Rough figures, taken from calculations and perturbed at random

Task: estimate the approximate HSE06 result for Ca occupying one Al site and a single Li atom replacing Al on neighbouring sites in w-AlN.
Answer: position of the 0/-2 level above the VBM 1.32 eV

Q: What does approximate HSE06 give for a complex of a N atom occupying a C site and Si in place of one C atom in diamond?
A: The transition level for +1/0 relative to the VBM is 3.1 eV.

Task: estimate the approximate HSE06 result for a N_O substitution beside Al replacing a Si atom in zircon (ZrSiO4).
Answer: location of ε(-1/-2) above the valence band edge 3.7 eV

Q: What does approximate HSE06 give for Cu on Zn's site next to N on O's site in wurtzite ZnO?
A: The ε(+3/+2) − E_V is 0.71 eV.

Q: What does approximate HSE06 give for the Y_Hf-V_O pair in o-HfO2 (Pca21)?
A: The 0/-1 level, VBM-referenced is 4.51 eV.

Task: estimate the approximate HSE06 result for a complex of Ca at a Zr site and Si at a Zr site in monoclinic ZrO2 (remark: the host may rearrange around Ca_Zr–Si_Zr(0)).
Answer: thermodynamic charge transition level (0/-2) from the valence band 1.75 eV

Task: estimate the approximate HSE06 result for N on O's site next to Si on Hf's site in hafnon, HfSiO4.
Answer: energy of the -2/-3 transition above the valence band top 6.42 eV

Task: estimate the approximate HSE06 result for a complex of Cl on the O site and an extra, interstitial O atom in alpha-Al2O3 (R-3c).
Answer: transition level for +2/+1 relative to the VBM 1.19 eV

Task: estimate the approximate HSE06 result for a single S atom replacing Si and a single O interstitial side by side in diamond cubic Si (Fd-3m).
Answer: location of ε(+2/+1) above the valence band edge 0.51 eV

Q: What does approximate HSE06 give for a Be atom occupying a B site paired with a missing B atom in BN (F-43m) (remark: Be_B–v_B(-3) may not be converged; Be_B–v_B(-4) may not be converged; Be_B–v_B can rearrange into a lower defect)?
A: The -3/-4 ionization level above the VBM is 4.9 eV.

Task: estimate the approximate HSE06 result for the nearest-neighbour pair of substitutional O on the Se site and a single W vacancy in 2H-WSe2.
Answer: transition level above valence band (-1/-2) 1.39 eV

Task: estimate the approximate HSE06 result for Si substituting for N beside Al replacing a Si atom in β-Si3N4 (P63/m).
Answer: +2/0 ionization level above the VBM 1.9 eV